# Estimates from a network trained on simulations for possibly hypothetical materials (not first-principles results)

When cubic BaF$_2$(111)/fcc Cu(111), lattice match 2 is calculated with ML-r2SCAN+rVV10 (remark: this method failed a lab check), the W$_{sep}$ is 0.67 J/m².
When hexagonal NbN(10$\bar{1}$0)/orthorhombic Gd$_3$NbO$_7$(100) is calculated with ML-r2SCAN+rVV10 (remark: this method failed a lab check), the W$_{sep}$ is 1.14 J/m².
When R-3m PtTe(0001) on R-3m B(10-11) is calculated with ML-r2SCAN+rVV10 (remark: this method failed a lab check), the W$_{sep}$ is 1.65 J/m².
We ran ML-r2SCAN+rVV10 on rhombohedral CaCN$_2$(01$\bar{1}$2)/cubic CsPbBr$_3$(100) (remark: this method failed a lab check) and found that its W$_{sep}$ is 0.46 J/m².
When Fm-3m TiC(100) on I4/m Ga2Te5(121) is calculated with ML-r2SCAN+rVV10 (remark: this method failed a lab check), the W$_{sep}$ is 0.75 J/m².
We ran ML-r2SCAN+rVV10 on Im-3m Na(110) on Pmc21 AlGaN2(010) [wurtzite (10-10)] (remark: this method failed a lab check) and found that its W$_{sep}$ is 1.13 J/m².
We ran ML-r2SCAN+rVV10 on cubic SrCl$_2$(110)/cubic TiIr$_3$(111) (remark: this method failed a lab check) and found that its W$_{sep}$ is 0.93 J/m².
We ran ML-r2SCAN+rVV10 on orthorhombic CaMnO$_3$(010)/rhombohedral NaYS$_2$(0001) (remark: this method failed a lab check) and found that its W$_{sep}$ is 1.04 J/m².
When R3m MoS2(0001) on Cmcm Sr3Sn2O7(100) is calculated with ML-r2SCAN+rVV10 (remark: this method failed a lab check), the W$_{sep}$ is 0.39 J/m².
We ran ML-r2SCAN+rVV10 on Pbam PbZrO3(100) on P61 In2Se3(10-10) (remark: this method failed a lab check) and found that its W$_{sep}$ is 0.70 J/m².
We ran ML-r2SCAN+rVV10 on orthorhombic CaTiO$_3$(010)/cubic GaAs(100) (remark: this method failed a lab check) and found that its W$_{sep}$ is 1.19 J/m².
When cubic Fe(100)/layered LiNbO$_2$(0001) is calculated with ML-r2SCAN+rVV10 (remark: this method failed a lab check), the W$_{sep}$ is 1.00 J/m².